Machine-learned estimates follow: all values approximate what the named method would give, and none is a calculation or measurement. Some random noise has been added.

At the estimated r²SCAN+rVV10 level, the relaxed work of separation (impurity left on the energetically preferred surface) for an interface holding a sheet density of 4.4e14 hydrogen atoms per cm² between Cd(0001) and zinc blende-type SiC(110) (remark: this method failed its lab check) is about 1.02 J/m2.
System: an interface holding a sheet density of 6.9e14 nitrogen atoms per cm² between Cr(110) and NbN(001) (remark: this method has passed no lab check, and failed one on pairs that react); functional: estimated r²SCAN+rVV10; relaxed separation work: 2.4 J/m2.
Checked the estimated r²SCAN+rVV10 relaxed work of separation (impurity left on the energetically preferred surface) for the Ru(0001)/Pd-terminated PdCoO2(0001) boundary decorated with fluorine at a coverage of 1/4 ML (remark: this method has passed no lab check, and failed one on pairs that react) and got 2.92 J/m2.
The estimated r²SCAN+rVV10 data give the relaxed work of separation (cost per unit area of detaching the film, with the impurity on the more favourable face) for a layer of Cu3Au(111) on a substrate of Al-terminated Ti2AlN(0001) with nitrogen impurities at 1.0e15 cm⁻² sandwiched between them (remark: this method has passed no lab check, and failed one on pairs that react) as 1.4 J/m2.
With estimated r²SCAN+rVV10, the work of separation (relaxed separated slabs minus the joined interface, per unit area, with the impurity on its preferred side) for TiAl(101) in contact with baddeleyite-type HfO2(-111) across an interface containing chlorine at a dose of 9.9e14 cm^-2 (remark: this method failed a lab check: a work of adhesion's change between two substrates) is about 0.33 J/m2.
The estimated r2SCAN meta-GGA result for the relaxed separation energy per unit area of an interface holding manganese at 0.32 monolayer coverage between Rh(111) and KBr(001) (remark: not checked against measurements) is 0.88 J/m2.
As for the Cr(110)/LaScO3(100) interface with 12.0 atoms/nm² of hydrogen (remark: not checked against measurements), the relaxed film-substrate work of separation with estimated r2SCAN meta-GGA comes out at 1.0 J/m2.
For the Ce(001)/Ta2C(01-12) interface after the addition of 8.0 atoms of sulfur per square nanometre (remark: this method has passed no lab check, and failed one on pairs that react), we find the estimated r²SCAN+rVV10 impurity-modified work of separation to be about 2.82 J/m2.
With estimated r2SCAN meta-GGA, the interfacial work of separation for the interface between Zn(0001) and NbB(111) containing 3/4 ML of boron (remark: not checked against measurements) is 1.7 J/m2.
For reference, the estimated r²SCAN+rVV10 work of separation (relaxed, with the impurity staying on whichever surface gives the lower energy) for Ti(0001) bonded to TeO2(101) with oxygen at a dose of 4.6e14 cm^-2 in between (remark: this method failed a lab check: a work of adhesion's change between two substrates) is 5.3 J/m2.
With estimated r²SCAN+rVV10, the relaxed separation energy per unit area for OsO2(101) coated with Ag(111), with a sheet density of 3.1e14 manganese atoms per cm² at the boundary (remark: this method has passed no lab check, and failed one on pairs that react) is 1.3 J/m2.
Note on Rh(001) on ZnGa2O4(001) with 1.2e15 atoms/cm² of nitrogen where the two meet (remark: not checked against measurements): relaxed separation work with estimated r2SCAN meta-GGA is 0.01 J/m2.
The predicted relaxed work of separation (impurity left on the energetically preferred surface) for Ru(0001) in contact with PdCoO2(01-12) across an interface containing an amount of chlorine equivalent to 0.25 ML (remark: not checked against measurements), using estimated r2SCAN meta-GGA, is 0.1 J/m2.
Checked the estimated r²SCAN+rVV10 work of separation for Cu(001) bonded to TaSi2(0001) with nitrogen at a dose of 1.3e15 cm^-2 in between (remark: this method has passed no lab check, and failed one on pairs that react) and got 1.70 J/m2.
Entry for MgO(110) coated with Pb(111), with carbon at 0.29 monolayer coverage at the boundary (remark: not checked against measurements): estimated r2SCAN meta-GGA work of separation (relaxed, with the impurity staying on whichever surface gives the lower energy) = about 0.7 J/m2.
The predicted impurity-modified work of separation for Ta-terminated tungsten carbide-type TaN(10-11) covered first with aluminum at a coverage of 0.27 ML and then with Co(0001) (remark: not checked against measurements), using estimated r2SCAN meta-GGA, is 3.7 J/m2.
